Estimated by a model fitted to DFT

Compound  Space group  System  Method  Migration barrier [eV]
SnO2  P42/mnm  vanadium migration by the interstitial mechanism, rutile, charge +2  estimated r2SCAN meta-GGA  1.13